formula & functional & remark & ρ [g/cm3] \\
\hline
amorphous silicon lead germanium titanium oxide (Si0.54Pb0.28Ge0.12Ti0.06O1.72) & ML-r2SCAN+rVV10 & a learned potential made the glass & 4.38 \\
amorphous silicon gallium zinc oxide (Si0.46Ga0.39Zn0.15O1.655) & ML-r2SCAN+rVV10 & a learned potential made the glass & 3.58 \\
amorphous Co64B19Zr17 & ML-r2SCAN meta-GGA & a learned potential made the glass & 7.91 \\
amorphous gallium niobium tin oxide (Ga0.66Nb0.24Sn0.1O1.79) & ML-r2SCAN+rVV10 & a learned potential made the glass & 5.16 \\
amorphous Fe74B17Nb9 & ML-r2SCAN meta-GGA & a learned potential made the glass & 7.56 \\
amorphous Hf55La45 oxynitride with 11% N & ML-r2SCAN+rVV10 & a learned potential made the glass & 7.92 \\
amorphous Te-Ge-S (36 at.% Ge and 26 at.% S, balance Te) & ML-r2SCAN+rVV10 & a learned potential made the glass & 4.53 \\
amorphous boron titanium oxide (B0.6Ti0.4O1.7) & ML-r2SCAN+rVV10 & a learned potential made the glass & 2.78 \\
Fe-Mo-B glass (33 at.% Mo and 10 at.% B, balance Fe) & ML-r2SCAN meta-GGA & a learned potential made the glass & 8.50 \\
amorphous Ge23Te40Se24S13 & ML-r2SCAN+rVV10 & a learned potential made the glass & 4.64 \\
amorphous Ta-Y-Ge-O (cation ratio Ta:Y:Ge = 78:11:11) & ML-r2SCAN+rVV10 & a learned potential made the glass & 7.05 \\
Zr-Fe-Ta-W glass (24 at.% Fe, 3 at.% Ta and 2 at.% W, balance Zr) & ML-r2SCAN meta-GGA & a learned potential made the glass & 7.25 \\
amorphous (Ti0.7Hf0.3)O2 & ML-r2SCAN+rVV10 & a learned potential made the glass & 5.72 \\
amorphous Sn75Zn15W10 oxide & ML-r2SCAN+rVV10 & a learned potential made the glass & 6.53 \\
amorphous tin lanthanum indium oxide (Sn0.5La0.3In0.2O1.75) & ML-r2SCAN+rVV10 & a learned potential made the glass & 6.49 \\
amorphous Sn-Se-Te-Ag (19 at.% Se, 13 at.% Te and 6 at.% Ag, balance Sn) & ML-r2SCAN+rVV10 & a learned potential made the glass & 6.02 \\
amorphous boron sodium phosphorus oxide (B0.49Na0.38P0.13O1.25) & ML-r2SCAN+rVV10 & a learned potential made the glass & 2.29 \\
Co-B-Ni-Zr glass (27 at.% B, 23 at.% Ni and 6 at.% Zr, balance Co) & ML-r2SCAN meta-GGA & a learned potential made the glass & 8.01 \\
amorphous hafnium aluminum zirconium oxide (Hf0.53Al0.34Zr0.13O1.83) & ML-r2SCAN+rVV10 & a learned potential made the glass & 7.25 \\
amorphous hafnium aluminum lanthanum zirconium oxide (Hf0.32Al0.29La0.25Zr0.14O1.73) & ML-r2SCAN+rVV10 & a learned potential made the glass & 6.48 \\
amorphous Zn79Sr21 oxide & ML-r2SCAN+rVV10 & a learned potential made the glass & 5.26 \\
amorphous Se-Te-S-Ge (29 at.% Te, 22 at.% S and 16 at.% Ge, balance Se) & ML-r2SCAN+rVV10 & a learned potential made the glass & 4.31 \\
amorphous In-Hf-O (cation ratio In:Hf = 76:24) & ML-r2SCAN+rVV10 & a learned potential made the glass & 7.53 \\
amorphous Zn49Si29Ta22 oxide & ML-r2SCAN+rVV10 & a learned potential made the glass & 5.30 \\
amorphous Fe67P15Co18 & ML-r2SCAN meta-GGA & a learned potential made the glass & 7.47 \\
amorphous Se-Ge-Te (44 at.% Ge and 8 at.% Te, balance Se) & ML-r2SCAN+rVV10 & a learned potential made the glass & 4.75 \\
amorphous Hf-In-Te-O (cation ratio Hf:In:Te = 93:3:4) & ML-r2SCAN+rVV10 & a learned potential made the glass & 9.26 \\
amorphous Te-Ge-Sb-S (21 at.% Ge, 19 at.% Sb and 4 at.% S, balance Te) & ML-r2SCAN+rVV10 & a learned potential made the glass & 5.54 \\
amorphous Te-Sb-Ge (32 at.% Sb and 26 at.% Ge, balance Te) & ML-r2SCAN+rVV10 & a learned potential made the glass & 5.76 \\
amorphous 25Al2O3·45ZrO2·30HfO2 & ML-r2SCAN+rVV10 & a learned potential made the glass & 5.82 \\
amorphous Se-Sn-Te (18 at.% Sn and 18 at.% Te, balance Se) & ML-r2SCAN+rVV10 & a learned potential made the glass & 4.87 \\
amorphous zinc indium germanium tin oxide (Zn0.44In0.38Ge0.13Sn0.05O1.37) & ML-r2SCAN+rVV10 & a learned potential made the glass & 6.07 \\